HfV3O9 (hafnium vanadium oxide) in Cc, monoclinic by ML-HSE06 -> refr. index 2.0
Li2Fe2O3 (lithium iron oxide) in C2, monoclinic by ML-r²SCAN+U and HSE06 -> refr. index 2.0